Task: estimate the ML-r2SCAN meta-GGA result for monoclinic SrTaF7 (space group #11) (at 300 K).
Answer: phonon thermal conductivity parallel to c 1.2 W/mK

Task: estimate the ML-r2SCAN meta-GGA result for monoclinic BiGa7N8 (space group #8) (at 300 K).
Answer: phonon thermal conductivity parallel to c 23 W/mK

Q: What does ML-r2SCAN meta-GGA give for rhombohedral MgCdSeS (space group #160) (at 300 K)?
A: The phonon thermal conductivity parallel to c is 6 W/mK.

Q: What does ML-r2SCAN+U give for monoclinic Ca4LaSbIr2O11 (space group #7) (at 300 K)?
A: The phonon thermal conductivity parallel to c is 2.6 W/mK.

Task: estimate the ML-r2SCAN+U result for orthorhombic NiY2SnO6 (space group #65) (at 300 K).
Answer: phonon thermal conductivity parallel to c 5 W/mK

Q: What does ML-r2SCAN+U give for rhombohedral CoInO3 (space group #167) (at 300 K)?
A: The phonon thermal conductivity parallel to c is 15 W/mK.

Q: What does ML-r2SCAN meta-GGA give for Ag2ZnSi2S6 (space group Fdd2) (at 300 K)?
A: The phonon thermal conductivity parallel to c is 0.6 W/mK.

Task: estimate the ML-r2SCAN meta-GGA result for rhombohedral Ba6HoGa(BO3)6 (space group #148) (at 300 K).
Answer: phonon thermal conductivity parallel to c 2.5 W/mK

Task: estimate the ML-r2SCAN meta-GGA result for Ag6TeS3O3 (space group C2) (at 300 K).
Answer: phonon thermal conductivity parallel to c 0.5 W/mK

Q: What does ML-r2SCAN+U give for trigonal Y3LuMnV2O11 (space group #143) (at 300 K)?
A: The phonon thermal conductivity parallel to c is 3.3 W/mK.

Q: What does ML-r2SCAN+rVV10 give for orthorhombic CaSnOTe (space group #62) (at 300 K)?
A: The phonon thermal conductivity parallel to c is 0.8 W/mK.

Task: estimate the ML-r2SCAN+U result for LiFeSi2O6 (space group Cm) (at 300 K).
Answer: phonon thermal conductivity parallel to c 6 W/mK

Task: estimate the ML-r2SCAN meta-GGA result for monoclinic Rb4NaLiAs2O8 (space group #12) (at 300 K).
Answer: phonon thermal conductivity parallel to c 0.8 W/mK

Q: What does ML-r2SCAN meta-GGA give for CaBe3Pt2O8 (space group Cmcm) (at 300 K)?
A: The phonon thermal conductivity parallel to c is 20 W/mK.

Task: estimate the ML-r2SCAN meta-GGA result for Ba2RhO3Br (space group P4/nmm) (at 300 K).
Answer: phonon thermal conductivity parallel to c 0.8 W/mK

Task: estimate the ML-r2SCAN+rVV10 result for MgVSe2 (space group P-4m2) (at 300 K).
Answer: phonon thermal conductivity parallel to c 14 W/mK

Q: What does ML-r2SCAN+rVV10 give for Ca3BiSb (space group Pmmn) (at 300 K)?
A: The phonon thermal conductivity parallel to c is 0.9 W/mK.

Task: estimate the ML-r2SCAN+U result for trigonal CaNi2Br6 (space group #162) (at 300 K).
Answer: phonon thermal conductivity parallel to c 1.2 W/mK

Q: What does ML-r2SCAN+rVV10 give for K3ScHBr5 (space group R-3) (at 300 K)?
A: The phonon thermal conductivity parallel to c is 0.6 W/mK.

Q: What does ML-r2SCAN meta-GGA give for SrTiIrO6 (space group Cmme) (at 300 K)?
A: The phonon thermal conductivity parallel to c is 2.8 W/mK.

Task: estimate the ML-r2SCAN+rVV10 result for monoclinic LaAsS (space group #15) (at 300 K).
Answer: phonon thermal conductivity parallel to c 4 W/mK

Q: What does ML-r2SCAN meta-GGA give for hexagonal Tl2Si4O9 (space group #176) (at 300 K)?
A: The phonon thermal conductivity parallel to c is 2.8 W/mK.

Task: estimate the ML-r2SCAN+U result for tetragonal NiVTaO6 (space group #102) (at 300 K).
Answer: phonon thermal conductivity parallel to c 4 W/mK

Q: What does ML-r2SCAN+U give for monoclinic KNaCdO2 (space group #12) (at 300 K)?
A: The phonon thermal conductivity parallel to c is 1.7 W/mK.

Q: What does ML-r2SCAN meta-GGA give for trigonal InTeF (space group #162) (at 300 K)?
A: The phonon thermal conductivity parallel to c is 1.2 W/mK.

Q: What does ML-r2SCAN+rVV10 give for monoclinic BaMg4Te4S (space group #15) (at 300 K)?
A: The phonon thermal conductivity parallel to c is 0.9 W/mK.

Task: estimate the ML-r2SCAN meta-GGA result for YInIrO6 (space group P-31c) (at 300 K).
Answer: phonon thermal conductivity parallel to c 6 W/mK

Q: What does ML-r2SCAN+rVV10 give for monoclinic MgSO4 (space group #12) (at 300 K)?
A: The phonon thermal conductivity parallel to c is 5 W/mK.

Q: What does ML-r2SCAN+U give for Ba2VN(AsN4)2 (space group C2/c) (at 300 K)?
A: The phonon thermal conductivity parallel to c is 1.5 W/mK.

Q: What does ML-r2SCAN+rVV10 give for monoclinic BaGe3S6 (space group #11) (at 300 K)?
A: The phonon thermal conductivity parallel to c is 0.9 W/mK.

Q: What does ML-r2SCAN+U give for trigonal CoRhAsO6 (space group #163) (at 300 K)?
A: The phonon thermal conductivity parallel to c is 9 W/mK.

Task: estimate the ML-r2SCAN+U result for monoclinic KYP4O12 (space group #15) (at 300 K).
Answer: phonon thermal conductivity parallel to c 1.2 W/mK